Rough figures, taken from calculations and perturbed at random.

The metastable charge-state transition level (3+/2+) referenced to the VBM obtained with approximate HSE for Ga replacing Sn next to N replacing O in rutile SnO2 (P42/mnm) (remark: Ga_Sn–N_O(+3) has rearranged away from the named sites) is about 2.37 eV.
Going by approximate HSE, the charge-state transition level (0/1−) referenced to the VBM for Li replacing Zn in zincite (ZnO) (remark: a level of Li_Zn(0) may be missing; Li_Zn probably holds its hole too weakly here) should be about -0.06 eV.
At the approximate HSE level, the association energy (neutral defects, > 0 is attractive) for Mg replacing Sc next to Zr replacing Sc in cubic Sc2O3 is about 4.53 eV.
With approximate HSE, the association energy (neutral defects, > 0 is attractive) for Cl replacing C next to vanadium replacing Si in 4H-SiC is 2.51 eV.
As for a Zr2Ga/InGaP2(001) Schottky contact (remark: this method failed its lab check), the n-type Schottky barrier height with approximate r²SCAN with HSE06 band edges comes out at about 0.73 eV.
If you need the barrier height for electrons going from AlInAs2 to PbS for the PbS(100)/AlInAs2(001) [zincblende (100)] heterojunction, approximate r²SCAN+rVV10 with HSE06 band edges gives about -0.9 eV.
Approximate HSE | O replacing N next to S replacing N in wurtzite GaN | association energy (neutral defects, > 0 is attractive) | about -0.1 eV
What does approximate r²SCAN (Ansatz, on a learned potential's structure, coarse mesh) give for the ΔE_seg per defect of a Σ27(115) grain boundary in Rh with Cl in hole 1 and O in hole 3 and Si for its tight atom? -1.4 eV.
The approximate r²SCAN number for the relative energy E_rel at the gallium site in the 1st atomic plane of Al0.5Ga0.5As (main interface site taken as zero) of Sn incorporated on Al or Ga sites at the Al0.5Ga0.5As/GaAs(001) heterojunction interface (1.56×10¹⁴/cm²) is 0.0 eV.
At the approximate r²SCAN level, the highest TS energy among impurity hops for vacancy-mediated Ge diffusion on the Si sublattice in 3C-SiC (q = -1, unpaired electrons: 3) (remark: If the spin changes on the way, to 1 unpaired electrons, the barrier in r2SCAN could be as low as 3.52 eV; If the spin changes on the way, to 1 unpaired electrons, the barrier in HSE06 could be as low as 3.47 eV) is 3.33 eV.
Turning to C substituting for Ge or Si at the Si/Si0.75Ge0.25(001) interface (1.66×10¹⁴/cm²) (remark: the alloy is an ordered stand-in), the approximate r²SCAN energy at the substitutional site in the second Si atomic layer relative to the main interface site amounts to 0.0 eV.
The charge-state transition level (3+/1+) referenced to the VBM that approximate PBE0 assigns to Ti on Ga's site next to a vacancy of O in β-Ga2O3 (C2/m) is about 2.8 eV.
Q: What is the approximate r²SCAN segregation energy at the most favourable site for Mn-doped Ta at 400 K? A: -0.76 eV.
